Surrogate-model predictions

cubic NbC (100)/orthorhombic Cu₂SnTe₃ (010) interface; estimated r2SCAN+rVV10; interfacial work of separation 0.7 J/m^2
Pm-3m ScPt3(110) on Immm Sr2PdO3(001); estimated r2SCAN+rVV10 (remark: this method failed a lab check: work of separation); interfacial work of separation 1.7 J/m^2
I41/amd Sn(110) on P-3m1 SiTe2(10-10); estimated r2SCAN+rVV10; interfacial work of separation 0.6 J/m^2
orthorhombic FeAl₃Si₂ (001)/PbFCl-type CaHBr (001) interface; estimated r2SCAN+rVV10 (remark: this method failed a lab check: work of separation); interfacial work of separation 0.3 J/m^2
orthorhombic CoGe₂ (110)/6H SiC (0001)B interface; estimated r2SCAN+rVV10 (remark: this method failed a lab check: work of separation); interfacial work of separation 3.3 J/m^2
bcc Mo (111)/cubic Si (111) interface; estimated r2SCAN+rVV10 (remark: this method failed a lab check: work of separation); interfacial work of separation 4.3 J/m^2
CaFe2O4-type SrIn₂O₄ (001)/cubic MgTe₂ (100) interface; estimated r2SCAN+rVV10; interfacial work of separation 1 J/m^2
hexagonal MgB₂ (101̄1)/cubic RuAl (110) interface; estimated r2SCAN+rVV10; interfacial work of separation 3.7 J/m^2
hexagonal AuSn (101̄0)/cubic CsH (100) interface; estimated r2SCAN+rVV10 (remark: this method failed a lab check: work of separation); interfacial work of separation 0.7 J/m^2
tetragonal Mo₅Si₃ (101)/α-V₃S (101) interface; estimated r2SCAN+rVV10; interfacial work of separation 4.6 J/m^2
rhombohedral SrSn₂As₂ (0001)/fcc Cu (111) interface; estimated r2SCAN+rVV10; interfacial work of separation 1.3 J/m^2
R-3 Mo3Te4(10-11) on Cmcm HfSi2(010); estimated r2SCAN+rVV10; interfacial work of separation 1.7 J/m^2
hexagonal Re (0001)/tetragonal Sr₃SiO₅ (110) interface; estimated r2SCAN+rVV10 (remark: this method failed a lab check: work of separation); interfacial work of separation 1.2 J/m^2
hexagonal Mg (101̄1)/fluorite-type PtIn₂ (110) interface; estimated r2SCAN+rVV10; interfacial work of separation 1.8 J/m^2
cubic Fe (110)/cubic LaSn₃ (100) interface; estimated r2SCAN+rVV10; interfacial work of separation 2.7 J/m^2
P63/mmc BN(0001) on F-43m CuI(111)B; estimated r2SCAN+rVV10; interfacial work of separation 0.3 J/m^2